Machine-learning estimates, not calculations

compound	symmetry	case	functional	result
monoclinic HfO2	P21/c	(Na(i)–Fe(i)) defect complex	surrogate hybrid DFT (HSE06)	association energy (Fermi level at the host's own trapped hole's level, energy cost of separating the pair) -0.61 eV
Si2N2O	Cmc21	(Sc(Si)–P(Si)) defect complex	ML-estimated hybrid DFT (HSE06)	association energy ((P(Si)–Sc(Si)) (q = -4) from P(Si) (q = -3) + Sc(Si) (q = -1), energy cost of separating the pair) -1.19 eV